Formula  Method  Remark  Result
GaTaO4 gate dielectric on SiGe3  ML-r2SCAN with hybrid band edges  a learned potential made the glass; this method failed a lab check  conduction band offset (GaTaO4 relative to SiGe3) 1.4 eV
amorphous Lu2Zn2O5 on GaN  ML-r2SCAN with hybrid band edges  a learned potential made the glass; this method failed a lab check  conduction band offset (Lu2Zn2O5 relative to GaN) 0.3 eV
Ga2Zn2O5 gate dielectric on 4H-SiC  ML-r2SCAN with hybrid band edges  a learned potential made the glass; this method failed a lab check  conduction band offset (Ga2Zn2O5 relative to 4H-SiC) -1.4 eV
amorphous Al0.9B0.1O1.5 on GaN  ML-r2SCAN with hybrid band edges  a learned potential made the glass; this method failed a lab check  conduction band offset (Al0.9B0.1O1.5 relative to GaN) 2.8 eV
Al2Sn2O7 gate dielectric on MoSe2 monolayer  ML-r2SCAN with hybrid band edges  a learned potential made the glass; this method failed a lab check  conduction band offset (Al2Sn2O7 relative to MoSe2) -0.7 eV
Si0.8Ti0.2O2 gate dielectric on MoS2 monolayer  ML-r2SCAN with hybrid band edges  a learned potential made the glass; this method failed a lab check  conduction band offset (Si0.8Ti0.2O2 relative to MoS2) 1.9 eV
amorphous Hf0.6Si0.4O1.71N0.19 on Ge  ML-r2SCAN with hybrid band edges  a learned potential made the glass; this method failed a lab check  conduction band offset (Hf0.6Si0.4O1.71N0.19 relative to Ge) 3.0 eV
Hf0.6Zr0.4O2 gate dielectric on MoSe2 monolayer  ML-r2SCAN with hybrid band edges, after melting in r2SCAN  this method failed a lab check  conduction band offset (Hf0.6Zr0.4O2 relative to MoSe2) 1.7 eV
Hf0.7Ga0.3O1.85 gate dielectric on SiGe  ML-r2SCAN with hybrid band edges  a learned potential made the glass; this method failed a lab check  conduction band offset (Hf0.7Ga0.3O1.85 relative to SiGe) 1.7 eV
B0.8Be0.2O1.4 gate dielectric on 4H-SiC  ML-r2SCAN with hybrid band edges  a learned potential made the glass; this method failed a lab check  conduction band offset (B0.8Be0.2O1.4 relative to 4H-SiC) 3.3 eV
Zr0.7Nb0.3O1.31N0.56 gate dielectric on Si  ML-r2SCAN with hybrid band edges  a learned potential made the glass; this method failed a lab check  conduction band offset (Zr0.7Nb0.3O1.31N0.56 relative to Si) 0.2 eV
Tb0.7Ga0.3O1.5 gate dielectric on WS2 monolayer  ML-r2SCAN with hybrid band edges  a learned potential made the glass; this method failed a lab check; 4f levels left out  conduction band offset (Tb0.7Ga0.3O1.5 relative to WS2) 2.4 eV
SiO1.71N0.19 gate dielectric on WSe2 monolayer  ML-r2SCAN with hybrid band edges  a learned potential made the glass; this method failed a lab check  conduction band offset (Si1O1.71N0.19 relative to WSe2) 2.2 eV
Sr0.7Lu0.3O0.99N0.11 gate dielectric on GaN  ML-r2SCAN with hybrid band edges  a learned potential made the glass; this method failed a lab check  conduction band offset (Sr0.7Lu0.3O0.99N0.11 relative to GaN) 0.8 eV
GeO2 gate dielectric on In2AsP  ML-r2SCAN with hybrid band edges  a learned potential made the glass; this method failed a lab check  conduction band offset (GeO2 relative to In2AsP) 1.9 eV
amorphous Ba0.8Ga0.2O0.8N0.2 on 4H-SiC  ML-r2SCAN with hybrid band edges  a learned potential made the glass; this method failed a lab check  conduction band offset (Ba0.8Ga0.2O0.8N0.2 relative to 4H-SiC) -0.6 eV
amorphous N2O5 on InGaAs2  ML-r2SCAN with hybrid band edges  a learned potential made the glass; this method failed a lab check  conduction band offset (N2O5 relative to InGaAs2) 3.1 eV
amorphous La1O1.09N0.27 on InGaAs2  ML-r2SCAN with hybrid band edges  a learned potential made the glass; this method failed a lab check  conduction band offset (La1O1.09N0.27 relative to InGaAs2) 1.9 eV
Sc2Ti2O7 gate dielectric on WSe2 monolayer  ML-r2SCAN with hybrid band edges  a learned potential made the glass; this method failed a lab check  conduction band offset (Sc2Ti2O7 relative to WSe2) 0.5 eV
Sn0.8Hf0.2O1.22P0.52 gate dielectric on GaN  ML-r2SCAN with hybrid band edges  a learned potential made the glass; this method failed a lab check  conduction band offset (Sn0.8Hf0.2O1.22P0.52 relative to GaN) 0.7 eV
Hf0.8Y0.2O1.9 gate dielectric on InGaAs2  ML-r2SCAN with hybrid band edges  a learned potential made the glass; this method failed a lab check  conduction band offset (Hf0.8Y0.2O1.9 relative to InGaAs2) 2.9 eV
La0.8Ta0.2O1.7 gate dielectric on 4H-SiC  ML-r2SCAN with hybrid band edges  a learned potential made the glass; this method failed a lab check  conduction band offset (La0.8Ta0.2O1.7 relative to 4H-SiC) 0.3 eV
amorphous Hf0.6Y0.4O1.8 on InGaAs2  ML-r2SCAN with hybrid band edges  a learned potential made the glass; this method failed a lab check  conduction band offset (Hf0.6Y0.4O1.8 relative to InGaAs2) 2.9 eV
amorphous Ta0.6Al0.4O2.1 on GaAs  ML-r2SCAN with hybrid band edges  a learned potential made the glass; this method failed a lab check  conduction band offset (Ta0.6Al0.4O2.1 relative to GaAs) 1.6 eV